Estimates for ideal, clean interfaces

At the ML-estimated r2SCAN+rVV10 level, P4/mmm TiAlN2(001) [rock salt (100)] on Cmcm LaRh(111) shows a work of separation of 2.09 J/m2.

According to ML-estimated r2SCAN+rVV10, rhombohedral FeBO<sub>3</sub>(10-14) covered by hexagonal NbB<sub>2</sub>(10-11) (remark: this method failed a lab check: work of separation) has a work of separation of 1.45 J/m2.

At the ML-estimated r2SCAN+rVV10 level, Cd(0001) on GaN(10−10) (wurtzite structure) (remark: this method failed its lab check) shows a work of separation of 1 J/m2.

At the ML-estimated r2SCAN+rVV10 level, rhombohedral MgPSe<sub>3</sub>(0001) covered by fcc Co(111) (remark: this method failed a lab check: work of separation) shows a work of separation of 1.42 J/m2.

According to ML-estimated r2SCAN+rVV10, tetragonal AcOBr(001) covered by β-Zr<sub>2</sub>N<sub>2</sub>S(0001) has a work of separation of 0.28 J/m2.

According to ML-estimated r2SCAN+rVV10, C15 PrMg<sub>2</sub>(111) covered by fcc Ag(111) has a work of separation of 1.83 J/m2.

According to ML-estimated r2SCAN+rVV10, perovskite YScO<sub>3</sub>(001) covered by tetragonal Pt<sub>3</sub>Ge(112) (remark: this method failed a lab check: work of separation) has a work of separation of 2 J/m2.

At the ML-estimated r2SCAN+rVV10 level, Zr(0001) on CrB-structured YSi(010) (remark: this method has passed no lab check, and failed one on pairs that react) shows a work of separation of 2.39 J/m2.

At the ML-estimated r2SCAN+rVV10 level, antiperovskite Ti<sub>3</sub>InN(110) covered by cubic BaMoO<sub>3</sub>(110) shows a work of separation of 3.38 J/m2.

At the ML-estimated r2SCAN+rVV10 level, zinc-blende AlSb(110) covered by tetragonal CuGaSe<sub>2</sub>(101) shows a work of separation of 0.74 J/m2.

According to ML-estimated r2SCAN+rVV10, tetragonal CaMoO<sub>4</sub>(101) covered by orthorhombic ZnSiN<sub>2</sub>(100) has a work of separation of 1.19 J/m2.

At the ML-estimated r2SCAN+rVV10 level, AgMg(110) on olivine-structured BeAl<sub>2</sub>O<sub>4</sub>(100) (remark: this method failed a lab check: a work of adhesion's change between two substrates) shows a work of separation of 1.97 J/m2.

According to ML-estimated r2SCAN+rVV10, zinc-blende AlSb(110) covered by tetragonal InGaSb<sub>2</sub>(001) [zincblende (100)] has a work of separation of 0.8 J/m2.

According to ML-estimated r2SCAN+rVV10, tetragonal ZnSnP<sub>2</sub>(101) covered by D03 Fe<sub>3</sub>Al(110) (remark: this method failed a lab check: work of separation) has a work of separation of 2.33 J/m2.

According to ML-estimated r2SCAN+rVV10, Fd-3m LaPt2(111) on P4/mmm CoPt(001) has a work of separation of 3.56 J/m2.

According to ML-estimated r2SCAN+rVV10, rhombohedral CaCN<sub>2</sub>(01-12) covered by tetragonal Hf<sub>2</sub>Ge(112) (remark: this method failed a lab check: work of separation) has a work of separation of 1.44 J/m2.

At the ML-estimated r2SCAN+rVV10 level, AlB2-type YSi<sub>2</sub>(11-20) covered by monoclinic Ir<sub>4</sub>Si<sub>5</sub>(001) shows a work of separation of 2.35 J/m2.

At the ML-estimated r2SCAN+rVV10 level, tetragonal Ti<sub>3</sub>Ge(101) covered by orthorhombic BaAg<sub>2</sub>(011) shows a work of separation of 1.67 J/m2.

According to ML-estimated r2SCAN+rVV10, tetragonal PbClF(001) covered by orthorhombic BaSiO<sub>3</sub>(001) has a work of separation of 0.44 J/m2.

According to ML-estimated r2SCAN+rVV10, perovskite YScO<sub>3</sub>(110) covered by orthorhombic AlGaN<sub>2</sub>(100) [wurtzite (11-20)] has a work of separation of 2.72 J/m2.

According to ML-estimated r2SCAN+rVV10, tetragonal AlInP<sub>2</sub>(001) [zincblende (100)] covered by CsCl-type ThTe(100) (remark: this method failed a lab check: work of separation) has a work of separation of 2.88 J/m2.

At the ML-estimated r2SCAN+rVV10 level, cubic HfW<sub>2</sub>(110) covered by cubic YPo(100) shows a work of separation of 2.58 J/m2.

According to ML-estimated r2SCAN+rVV10, fcc Cu(100) covered by hexagonal Hf<sub>2</sub>S(10-12) has a work of separation of 3.45 J/m2.

At the ML-estimated r2SCAN+rVV10 level, cubic CoGa(110) covered by orthorhombic Pd<sub>3</sub>Te<sub>2</sub>(010) shows a work of separation of 2.22 J/m2.